Surrogate-model predictions

With ML-HSE06, we obtain for vacancy-assisted diffusion of substitutional S on C sites in 4H-SiC (P63mc, No. 186) (neutral) a migration barrier of 3.87 eV.
With surrogate HSE06, we obtain for an O self-interstitial adjacent to a Sr dopant on an In site in bixbyite In2O3 (remark: shallow levels aren't counted) a (-1/0) defect level above the top of the valence band of 1.6 eV.
Calculations on a Li interstitial defect adjacent to a F interstitial defect in ferroelectric orthorhombic HfO2 with surrogate HSE06 yield an E_b (positive means attraction) for F_i^{0} + Li_i^{+1} → (F_i-Li_i)^{+1} of 0.27 eV.
With ML-HSE06, we obtain for a Si self-interstitial adjacent to a Fe interstitial defect in Si (remark: shallow levels aren't counted) a (-1/0) defect level above the top of the valence band of 1.1 eV.
With surrogate HSE06, we obtain for a Mn interstitial defect adjacent to an Al dopant on a La site in hexagonal La2O3 an E_b (positive means attraction) for Al_La^{0} + Mn_i^{+3} → (Al_La-Mn_i)^{+3} of 1.12 eV.
Calculations on a Cd dopant on an Al site adjacent to an As dopant on a N site in AlN with ML-estimated HSE06 yield an E_b (positive means attraction) for As_N^{+1} + Cd_Al^{0} → (As_N-Cd_Al)^{+1} of 1.6 eV.
With ML-predicted HSE06, we obtain for a Ni interstitial defect adjacent to a Ge dopant on a Zr site in monoclinic ZrO2 (P21/c, No. 14) (remark: shallow levels aren't counted) a (+1/+2) defect level above the top of the valence band of 2.18 eV.
With estimated r2SCAN, we obtain for Au diffusing interstitially in diamond-cubic C (Fd-3m, No. 227) (neutral) a migration barrier of 5.13 eV.
Calculations on vacancy-assisted diffusion of substitutional Te on S sites in zinc-blende ZnS (F-43m, No. 216) (-2 charge state) with ML-estimated r2SCAN yield a migration barrier of 3.02 eV.
With ML-HSE06, we obtain for a Sc dopant on a Hf site adjacent to a Ga dopant on a Zr site in ordered Hf0.5Zr0.5O2 (Pc, No. 7) (an ordered alloy) an E_b (positive means attraction) for Fermi level in the middle of the gap of -0.07 eV.
With ML-HSE06, we obtain for a Cd dopant on an Al site adjacent to a Ca dopant on an Al site in α-Al2O3 (remark: shallow levels aren't counted) a (-2/-1) defect level above the top of the valence band of 1.83 eV.
Calculations on C diffusing interstitially in GaAs (+2 charge state) with estimated r2SCAN yield a migration barrier of 1 eV.
With surrogate HSE06, we obtain for a S dopant on an O site adjacent to a Ca dopant on a Ti site in rutile TiO2 (P42/mnm, No. 136) (remark: shallow levels aren't counted) a (+4/+6) defect level above the top of the valence band of 0.67 eV.
With ML-predicted r2SCAN, we obtain for Pt migration by the interstitial mechanism in InGaAs2 (P-4m2) (ordered zinc-blende, charge +1) a migration barrier of 0.37 eV.
Calculations on B diffusing interstitially in ordered crystalline InGaZnO4 (P2/m, No. 10) (+1 charge state) with ML-HSE06 yield a migration barrier of 1.2 eV.
Calculations on a Ti dopant on a Cu site adjacent to a Cd dopant on a Cu site in cuprite Cu2O with surrogate HSE06 yield an E_b (positive means attraction) for Cd_Cu^{0} + Ti_Cu^{0} → (Cd_Cu-Ti_Cu)^{0} of 0.67 eV.